Estimates for ideal, clean interfaces

| Compound | Method | Remark | Work of separation W$_{sep}$ [J m-2] |
|---|---|---|---|
| cubic BP(110) on a rhombohedral TlBiTe$_2$(0001) substrate | ML-predicted r2SCAN+rVV10 | - | 0.6 |
| fcc Co(111) on an orthorhombic RuGa$_2$(001) substrate | ML-predicted r2SCAN+rVV10 | this method failed a lab check: work of separation | 3.7 |
| rhombohedral CdCN$_2$(01$\bar{1}$2) on a tetragonal ZrO$_2$(001) substrate | ML-predicted r2SCAN+rVV10 | - | 1.1 |
| P21/c ZrO2(11-1) on Fm-3m RbBr(100) | ML-predicted r2SCAN+rVV10 | - | 0.4 |
| L12 HfIr$_3$(100) on a hexagonal BaAgP(10$\bar{1}$0) substrate | ML-predicted r2SCAN+rVV10 | this method failed a lab check: work of separation | 3.1 |
| B2 TiTc(100) on a cubic LaMg$_2$(100) substrate | ML-predicted r2SCAN+rVV10 | - | 3.4 |
| rhombohedral Ti$_8$C$_5$(01$\bar{1}$2) on a tetragonal TmOI(001) substrate | ML-predicted r2SCAN+rVV10 | this method failed a lab check: work of separation | 0.6 |
| rhombohedral Pt$_3$Te$_4$(0001) on an orthorhombic Ir$_2$Si(001) substrate | ML-predicted r2SCAN+rVV10 | - | 1.5 |